* Sc4SnPbSe8(010) [Pnma, orthorhombic]: ML-r2SCAN+rVV10 surface energy 0.51 J/m²
* CsCrMoO6F [P1, triclinic]: ML-r2SCAN+rVV10 shear modulus 12.8 GPa
* Pr0.9P0.1O1.6 on GaN: ML-r2SCAN with hybrid band edges (remark: a learned potential made the glass; this method failed a lab check; 4f levels left out) electron barrier 1.86 eV
* Sr6Y2Al4O15 [C2, monoclinic], Cl_O: ML-DFT-HSE06 (remark: further charges may be stable) transition level above valence band (+1/0) 5.18 eV
* amorphous As39Ge17Te34S10: ML-DFT-r2SCAN (remark: a learned potential made the glass) static dielectric constant 18.1
* BiGaO3/Ca0.5Pb0.5Sn0.75Ge0.25O3 interface on Ba0.5Ca0.5GeO3(001): an ML model of a dielectric-dependent hybrid + SOC (remark: this method failed a lab check) hole barrier from the first layer into the second 0.18 eV
* BaLaZnAmO5 [Fmmm, orthorhombic]: ML-DFT-HSE06 estimated band gap 2.78 eV
* IrPt on HfSiO4, with 7 O/nm² at the interface: ML-DFT-r2SCAN (remark: a learned potential made the glass; this method failed a lab check) effective work function 6.48 eV
* Sc2H6N [P-31m]: ML-DFT-r2SCAN estimated band gap 0.00 eV
* Zr3Ni8Au(0001) [P3m1, trigonal]: ML-RPBE adsorption energy of Cl by RPBE -1.56 eV
* amorphous Si45As7Se41Te7: an ML model of a learned potential density 3.40 g/cm³
* Nb3Sn in contact with GaSb(001): ML-r2SCAN with HSE06 band edges (remark: this method failed a lab check) electron barrier 0.45 eV
* Hf(P2S6)2 [I4_1/a, tetragonal], paired P-on-Hf and Hf-on-P antisites, charge: 0: ML-DFT-r2SCAN energy to exchange two nearby atoms 2.15 eV
* La3ScS6 [R-3m, rhombohedral]: ML-DFT-r2SCAN formation energy -2.38 eV per atom
* TiSi2(111) [Fddd] on top of GaSe(0001) [P-6m2], fit 2: ML-r2SCAN+rVV10 with HSE06 band edges (remark: this method failed a lab check) electron barrier 0.79 eV
* MgSO4 [P2_1/c, monoclinic], 300 K: ML-DFT-r2SCAN isotopically pure lattice thermal conductivity 4.6 W/(m K)
* Ti4RhSi4 [C2, monoclinic]: ML-DFT-r2SCAN formation energy -0.82 eV per atom
* LiDyF4 [P3], temperature: 300: ML-DFT-r2SCAN mean lattice thermal conductivity with one isotope of each element at 300 K by the Boltzmann equation in r2SCAN 3.3 W/(m K)
* In0.375Al0.4375Ga0.1875P/Mg0.375Zn0.625S interface on Ge(110): ML-HSE06 + SOC (remark: this method failed a lab check) hole barrier from the first layer into the second 1.24 eV
* crystalline Ta3Mo on amorphous HfO2: ML-DFT-r2SCAN (remark: a learned potential made the glass; this method failed a lab check) effective work function 3.80 eV
* Co2Ge3S3 [R-3, rhombohedral], Bi_S, optimal growth conditions for forming the defect: ML-r2SCAN with HSE06 band edges (remark: further charges may be stable) formation energy with Fermi level in mid gap 1.50 eV
* Al4SbP3(100) [Amm2, orthorhombic]: ML-r2SCAN+rVV10 surface energy 0.97 J/m²
* Co3NiBr8 [R-3m, rhombohedral]: ML-r2SCAN+rVV10 hole mass 2.55 m_e
* C2H14Mn2N2O10As2 [P1, triclinic]: ML-DFT-HSE06 estimated band gap 4.35 eV